tetragonal Zn₂GaAl₉ (space group P4/mmm, No. 123), (001) slab; ML-DFT (r2SCAN); surface energy: 0.9 J/m²
Na3TlY4Se2S6 (space group R-3m); ML-DFT (r2SCAN); hole mass: 0.8 m_e
Pd2CdIn2 (space group P-3m1), Cd and In on each other's sites, charge: 0; ML-DFT (r2SCAN); energy to exchange two nearby atoms: 0.5 eV
monoclinic BaNd₂MgGe₂S₆ (space group P2₁/m, No. 11); ML-DFT (r2SCAN); formation energy: -1.7 eV per atom
orthorhombic RaZnSnS₄ (space group Fdd2, No. 43); ML-r²SCAN+rVV10; electron effective mass: 0.5 electron masses
Sr₀.₅Pb₀.₅Hf₀.₇₅Ge₀.₂₅O₃/PbZrO₃ heterojunction, pseudomorphic on LaScO₃(001); an ML model of a dielectric-dependent hybrid+SOC (remark: this method failed a lab check); hole barrier from the first layer into the second: -0.1 eV
monoclinic CdZnSeS (space group Pc, No. 7); ML-DFT (r2SCAN); mean lattice thermal conductivity with one isotope of each element at 300 K by the Boltzmann equation in r2SCAN: 7 W/(m K)
amorphous Mg74Al26; ML-DFT (r2SCAN) (remark: a learned potential made the glass); formation energy: 0.0 eV/atom
monolayer MoS2 on Td-WTe2; ML-r²SCAN+rVV10; unrelaxed work of separation: 0.3 J/m²
rhombohedral Rb₂Tl₄Pt₃Cl₁₈ (space group R3, No. 146); ML-r²SCAN+rVV10; electron effective mass: 1.6 electron masses
trigonal CeAgTe₂ (space group P3m1, No. 156), missing Ce atom (V_Ce), at the chemical potential limit most favorable to the defect; ML-r²SCAN+rVV10 with HSE06 band edges (remark: further charges may be stable); formation energy with Fermi level in mid gap: 0.6 eV
orthorhombic Y₂Ir₂Al (space group Immm, No. 71); ML-DFT (r2SCAN); phonon-limited resistivity at 300 K: 36 μΩ cm
melt-quenched amorphous hafnium tungsten lanthanum oxynitride (Hf₀.₄₅W₀.₂₉La₀.₂₆O₁.₅₉₈N₀.₃₇₅); ML-r²SCAN+rVV10 (remark: a learned potential made the glass); formation energy: -2.9 eV/atom
melt-quenched amorphous silicon calcium oxynitride (Si₀.₈₈Ca₀.₁₂O₀.₂₈₃N₁.₀₆₅); ML-DFT (r2SCAN) (remark: a learned potential made the glass); static dielectric constant: 9
rhombohedral YPTe₃ (space group R3̄, No. 148), Y_P–P_Y double antisite, charge: 0; ML-r²SCAN+rVV10; energy to exchange two nearby atoms: 1.3 eV
tetragonal Rb₂FeF₄ (space group I4/mmm, No. 139); ML-r²SCAN+U and HSE06; static dielectric constant: 7